Estimates from a network trained on simulations for real and hypothetical materials

[ML-r2SCAN+rVV10] amorphous Ge19.7Zr13.7O66.7 (remark: a learned potential made the glass): Young's modulus = 84 GPa
[ML-DD-RSH-CAM] FrTmMo2O8 (space group P-3m1), O-site vacancy (V_O) (remark: further charges may be stable; 4f levels left out): transition level above valence band (+1/0) = 6.01 eV
[ML-HSE06] CsAgTe (space group Pnma): electronic permittivity = 4.89
[ML-r²SCAN] KLiTlF5 (space group C2/c): electron effective mass = 0.91 electron masses
[ML-r2SCAN with HSE06's shift] amorphous Se63Pb30P7 oxide (remark: a learned potential made the glass; this method failed a lab check): estimated Tauc gap = 4.32 eV
[ML-r2SCAN with HSE06 band edges] LiCuAl2S4 (space group Cmc21), substitutional P impurity at the S site (P_S) (remark: further charges may be stable): transition level above valence band (0/-1) = 1.37 eV
[ML-HSE06] Na4Th2Be8HN9 (space group I41/a): estimated band gap = 3.22 eV
[ML-HSE06 with spin-orbit coupling where it matters, averaged at 300 K] Be4ZnCdHg4Se10 (space group Cmc21), carriers: holes: mean hole mass in HSE06 = 0.74 mₑ
[ML-r2SCAN+rVV10] CsTi3Ge2Bi3 (space group P-3m1): estimated band gap = 0.00 eV
[an ML model of the study of a defect (r2SCAN, against HSE06's band edges)] scheelite-type dysprosium niobate, S interstitial (S_i) (remark: further charges may be stable): defect's formation energy in mid-gap, under the growth that favours it = 4.09 eV
[ML-r²SCAN] LaMg2Ge2Au (space group P4mm): plasma frequency = 2.36 eV
[ML-r²SCAN] MnIrBi4 (space group P21212), neutral Bi-site vacancy (V_Bi), Bi-rich regime: formation energy = 1.33 eV